{"compound": "rhombohedral KRbSc2Zn8O12", "space_group": "R-3m, rhombohedral", "method": "ML-r²SCAN", "remark": "without LO-TO splitting", "highest-frequency Γ mode without LO–TO splitting [1/cm]": 670}
{"compound": "tetragonal ZnBe4Te5", "space_group": "I-4m2, tetragonal", "method": "ML-r2SCAN+rVV10", "remark": "without LO-TO splitting", "highest-frequency Γ mode without LO–TO splitting [1/cm]": 533}
{"compound": "triclinic CoGeSF5", "space_group": "P-1, triclinic", "method": "ML-r2SCAN+U", "remark": "without LO-TO splitting", "highest-frequency Γ mode without LO–TO splitting [1/cm]": 688}
{"compound": "hexagonal Ba3(GaO3)(PO4)", "space_group": "P63mc, hexagonal", "method": "ML-r²SCAN", "remark": "without LO-TO splitting", "highest-frequency Γ mode without LO–TO splitting [1/cm]": 1042}
{"compound": "tetragonal Li6CaICl7", "space_group": "P42212, tetragonal", "method": "ML-r²SCAN", "remark": "without LO-TO splitting", "highest-frequency Γ mode without LO–TO splitting [1/cm]": 372}
{"compound": "orthorhombic Sr3Co2O6", "space_group": "Ccce, orthorhombic", "method": "ML-r2SCAN+U", "remark": "without LO-TO splitting", "highest-frequency Γ mode without LO–TO splitting [1/cm]": 639}
{"compound": "orthorhombic K2Mg3SiP4", "space_group": "Ibam, orthorhombic", "method": "ML-r2SCAN+rVV10", "remark": "without LO-TO splitting", "highest-frequency Γ mode without LO–TO splitting [1/cm]": 467}
{"compound": "Ta15C13", "space_group": "Immm", "method": "ML-r²SCAN", "remark": "without LO-TO splitting", "highest-frequency Γ mode without LO–TO splitting [1/cm]": 715}
{"compound": "orthorhombic TlAsO2", "space_group": "Pca21, orthorhombic", "method": "ML-r²SCAN", "remark": "without LO-TO splitting", "highest-frequency Γ mode without LO–TO splitting [1/cm]": 739}
{"compound": "monoclinic BaAu2(SeO4)4", "space_group": "C2/m, monoclinic", "method": "ML-r²SCAN", "remark": "without LO-TO splitting", "highest-frequency Γ mode without LO–TO splitting [1/cm]": 974}
{"compound": "monoclinic AgZn2AlSe4", "space_group": "Pm, monoclinic", "method": "ML-r²SCAN", "remark": "without LO-TO splitting", "highest-frequency Γ mode without LO–TO splitting [1/cm]": 378}
{"compound": "monoclinic Y2ScAg3Se2S4", "space_group": "Pm, monoclinic", "method": "ML-r2SCANh", "remark": "without LO-TO splitting", "highest-frequency Γ mode without LO–TO splitting [1/cm]": 321}